Crystal, Method, Remark, DC dielectric constant
melt-quenched amorphous Hf0.92Si0.08O0.8N0.8, ML-DFT (r2SCAN), a learned potential made the glass, 23.5
melt-quenched amorphous (Ga2O3)0.93(Nb2O5)0.07, ML-DFT (r2SCAN), a learned potential made the glass, 11.9